Surrogate-model predictions for known or invented materials

Ti3AlGa3Fe in Cm was studied in ML-r2SCAN meta-GGA, where its ε2^inter(3 eV) equals 16.3.